compound & symmetry & case & functional & remark & result \\
\hline
Cu2CdSiTeS3 & Cm, no. 8 & - & ML-r2SCAN & - & high-frequency dielectric constant 7.69 \\
amorphous Ti2Tm2O7 on Ge7Sn & - & - & ML-r2SCAN with hybrid band edges & a learned potential made the glass; this method failed a lab check; 4f levels left out & conduction band offset (CBO, Ti2Tm2O7 relative to Ge7Sn) 2.28 eV \\
BaP5 & P-3, no. 147 & - & ML-r2SCAN & - & ωp 2.17 eV \\
polonium(IV) oxide (PoO2) & Fm-3m, no. 225 & interstitial Mg atom & ML-r2SCAN with HSE06 band edges & further charges may be stable & E(+1/0) - E_VBM 2.43 eV \\
Lu4FeCo4Si8 & Pmmm, no. 47 & - & ML-PBEsol & - & incompressibility 152 GPa \\
interface between Pd3Sn and 6H-SiC(0001) & - & - & ML-r2SCAN & - & interfacial energy 1.04 J/m^2 \\
amorphous Si48Cu42Zr10 oxide & - & - & ML-r2SCAN+rVV10 & a learned potential made the glass & modulus of elasticity 70 GPa \\
HgIn(11-20) on CaS(100) & - & - & ML-r2SCAN+rVV10 & this method failed a lab check & work per unit area to separate the interface into two free surfaces 0.53 J/m^2 \\